* hexagonal YLiGa₄ [#187]: ML-r2SCAN meta-GGA second-order elastic constant C12 46 GPa
* Sr3CaMg6Ga2Ge8 [R-3m]: ML-r2SCAN meta-GGA second-order elastic constant C12 33 GPa
* PrPtSn [F-43m]: ML-r2SCAN meta-GGA second-order elastic constant C12 69 GPa
* monoclinic LiNb₃O₅F₆ [#15]: ML-r2SCAN meta-GGA second-order elastic constant C12 32 GPa
* EuRhAl4Sn2 [P4/mmm]: ML-r2SCAN meta-GGA second-order elastic constant C12 47 GPa
* triclinic C₁₂H₂₂Rh₆O₁₀ [#2]: ML-r2SCAN+rVV10 second-order elastic constant C12 15 GPa
* tetragonal Ba₂La₁₂YbPmSc₂ [#123]: ML-r2SCAN meta-GGA second-order elastic constant C12 13 GPa
* monoclinic Sc₆Na₂O [#14]: ML-r2SCAN meta-GGA second-order elastic constant C12 26 GPa
* Zn2ScWO6 [P1]: ML-r2SCAN+U second-order elastic constant C12 145 GPa
* orthorhombic NbFe₆Zn₆ [#71]: ML-r2SCAN meta-GGA second-order elastic constant C12 81 GPa
* monoclinic Y₆Si₂TeI₃ [#12]: ML-r2SCAN meta-GGA second-order elastic constant C12 22 GPa
* orthorhombic Mg₅Ta₆Ga₂Sn₃ [#71]: ML-r2SCAN meta-GGA second-order elastic constant C12 74 GPa
* tetragonal La₂AuIn₈ [#123]: ML-r2SCAN meta-GGA second-order elastic constant C12 35 GPa
* hexagonal Au₂MgGa₂ [#194]: ML-r2SCAN meta-GGA second-order elastic constant C12 91 GPa
* triclinic Hf₂₁ZrNi₇Ag₂S₄₅ [#2]: ML-r2SCAN meta-GGA second-order elastic constant C12 35 GPa
* monoclinic SrPm₇Mg₂Au₁₂Cl₄ [#14]: ML-r2SCAN+rVV10 second-order elastic constant C12 54 GPa
* VAg5 [P-62m]: ML-r2SCAN meta-GGA second-order elastic constant C12 80 GPa
* tetragonal Mg₂MoIr₅P₂ [#127]: ML-r2SCAN meta-GGA second-order elastic constant C12 174 GPa
* Sc2Hf5O13 [P-1]: ML-r2SCAN meta-GGA second-order elastic constant C12 142 GPa
* triclinic C₁₄H₂₈N₄O₁₈S₂Nb₂ [#2]: ML-r2SCAN+rVV10 second-order elastic constant C12 14 GPa
* monoclinic BaZnAl₂S₅ [#4]: ML-r2SCAN meta-GGA second-order elastic constant C12 27 GPa
* tetragonal Zr₂Ni₂Co [#127]: ML-r2SCAN meta-GGA second-order elastic constant C12 121 GPa
* NaCuCrSe3 [P21/m]: ML-r2SCAN meta-GGA second-order elastic constant C12 26 GPa
* cubic Sr₂NiTeO₆ [#225]: ML-r2SCAN+U second-order elastic constant C12 92 GPa
* monoclinic Ra₃RhO₆ [#12]: ML-r2SCAN meta-GGA second-order elastic constant C12 61 GPa
* rhombohedral AgPbInF₆ [#166]: ML-r2SCAN meta-GGA second-order elastic constant C12 65 GPa
* tetragonal K₂CoTaO₂(VO₄)₂ [#92]: ML-r2SCAN+U second-order elastic constant C12 50 GPa
* tetragonal Bi(BF₄)F [#85]: ML-r2SCAN meta-GGA second-order elastic constant C12 30 GPa
* triclinic BaLa₂IrO₆ [#1]: ML-r2SCAN meta-GGA second-order elastic constant C12 104 GPa
* Zr4Ti12GaMo3 [Cmcm]: ML-r2SCAN meta-GGA second-order elastic constant C12 95 GPa
* cubic Co₈FeTe₈ [#225]: ML-r2SCAN meta-GGA second-order elastic constant C12 29 GPa
* monoclinic CrF₃·2H₂O [#14]: ML-r2SCAN+U second-order elastic constant C12 23 GPa